Learned estimates of DFT results for known or invented materials

We ran ML-r2SCAN on Nb3Te2 (space group No. 139) and found that its electron-phonon resistivity at 300 K is 35.4 μΩ·cm.
When K2Dy6Sc2Ge18Se31 (space group P21/c) is calculated with ML-r2SCAN+rVV10, the hole effective mass is 1.10 m_e.